A fitted model's guesses for materials that may not exist

Si$_{0.375}$Ge$_{0.625}$/Zn$_{0.75}$Mg$_{0.25}$Se interface on GaAs(110); ML-HSE06+SOC (remark: this method failed a lab check); conduction band offset (Zn$_{0.75}$Mg$_{0.25}$Se relative to Si$_{0.375}$Ge$_{0.625}$): 0.1 eV